formula, space group, system, functional, remark, result
AlCr(BO3)2, Pm, -, ML-r2SCAN+U, -, conduction-band effective mass 4.7 m0
Cs2NaAl3F12, R-3m, -, ML-r²SCAN, -, hole effective mass 16.9 m0
rhombohedral platinum iridium telluride PtIrTe₆, R3̄, -, ML-r2SCAN+rVV10, -, enthalpy of formation -0.21 eV/atom
Ni₄B₃ contact on Si(100), -, -, ML-r²SCAN, -, interface energy E_int 0.71 J m-2
rhombohedral rubidium strontium iodide Rb₂Sr₃I₈, R3̄m, temperature: 300, ML-r2SCAN+rVV10, -, "isotropic average of the lattice thermal conductivity tensor at room temperature without isotopic disorder (phonon Boltzmann equation, r2SCAN meta-GGA) 0.46 W m⁻¹ K⁻¹"
amorphous Ag₃₁Zr₂₁Sb₁₄Te₃₄, -, -, ML-r2SCAN+rVV10, a learned potential made the glass, formation energy -0.24 eV/atom
Rh(111)/Al-terminated 211 MAX-structured Ti₂AlC(0001), -, -, ML-r2SCAN+rVV10, this method failed a lab check, work of separation W_sep 4.95 J m-2
monoclinic ZrCuSi₅Ni₃, Cm, "neutral vacant Ni site, Ni-rich", ML-r²SCAN, -, defect formation energy 1.81 eV
Hf2ON2, I4/mmm, "(100) surface, from the bulk band edges", ML-HSE, -, IP 5.45 eV
orthorhombic YV₈InSnIr₃, Cmme, -, ML-r²SCAN, -, plasma frequency 2.48 eV
Nb3Si3WAu, P63/mmc, (10-12) surface, ML-r²SCAN, -, E_surf 2.06 J m-2
amorphous Ti81Nb11Co6Sc2 oxide, -, -, ML-r2SCAN+rVV10, a learned potential made the glass, formation energy -3.18 eV/atom
monoclinic Al₆CON₄, P2₁, -, ML-r²SCAN, -, clamped-ion permittivity ε∞ computed with the r2SCAN functional 4.32
amorphous P₄₀As₂₈Te₃₂, -, -, ML-r2SCAN+rVV10, a learned potential made the glass, Young's modulus (Y) 24.7 GPa
Al(111) on ZrO2(101) (tetragonal zirconia structure), -, -, ML-r2SCAN+rVV10, this method failed a lab check, work of separation W_sep 1.11 J m-2
KSr3(SeO3)4, R32, -, ML-r²SCAN, -, predicted energy gap 0.05 eV
hexagonal sodium tungsten oxide Na₂WO₄, P6₃/mmc, (101̄2) face, an ML model of the study of adsorption in HSE06+D4 (starting from r2SCAN's structures), -, ΔE_ads(OH) at the HSE06-D4 level 1.82 eV
MnCu electrode on Al₂O₃, -, -, ML-r²SCAN, a learned potential made the glass, unrelaxed interfacial separation energy per unit area 1.04 J m-2
cubic rubidium hydride RbH, Fm3̄m, "(100) face, from the bulk band edges", ML-r2SCAN+rVV10, -, IP 3.73 eV
Ga(010)/orthorhombic perovskite-structured CaSnO₃(001), -, -, ML-r2SCAN+rVV10, this method failed a lab check, work of separation W_sep 1.55 J m-2
rhombohedral Ru-Cu-Al compound RuCu₂Al₄, R3̄m, -, ML-r²SCAN, -, electron-phonon resistivity at 300 K 9.7 μΩ cm
film of MgB₂(101̄1) on Cs₂PtC₂(101̄0), -, -, ML-r2SCAN+rVV10, this method failed a lab check, work of separation W_sep 0.29 J m-2
R3m GeTe(11-20) on P-3m1 Ag2BaS2(0001), -, -, ML-r2SCAN+rVV10, this method failed a lab check, work of separation W_sep 0.59 J m-2
film of cubic CdSe(100) on RuSb₂(010), -, -, ML-r2SCAN+rVV10, this method failed a lab check, work of separation W_sep 0.98 J m-2